Neither calculated nor measured, every value below is a machine-learned model's estimate of what the named method would find. Some random noise has been added.

Based on ML-estimated HSE06, the trapping energy (energy released when the neutral cluster binds one more neutral interstitial) for diamond cubic silicon (Fd-3m) containing a single Cu interstitial attached to a vacancy with one Sn on neighbouring lattice sites is estimated at 3.16 eV.
What does ML-estimated HSE06 give for the association energy (energy cost of separating the pair) for neutral pair from neutral constituents of the phosphorus-sulfur pair (P_Si–Sᵢ) in elemental silicon-I? about 0.3 eV.
As for C on a lattice site next to a Ru interstitial in diamond cubic Si (Fd-3m, #227), the complex binding energy (energy released on pairing) for neutral pair from neutral constituents with ML-estimated HSE06 comes out at 0.6 eV.
The overall binding energy obtained with ML-estimated HSE06 for the vacancy-centred Se2NV cluster in Si-I (remark: all defects neutral) is 7.9 eV.
The short answer is that the ML-estimated HSE06 E_bind (neutral pair from neutral constituents, positive = bound) for the Ca(Ge)–Zn(i) pair in diamond-cubic Ge (#227) is about 2.29 eV.
What does ML-estimated HSE06 give for the binding energy (positive if bound) for neutral pair from neutral constituents of the Br_Si-Re_Si associate in zinc-blende Si0.5Ge0.5 (alloy with ordered site occupancy)? 1.6 eV.
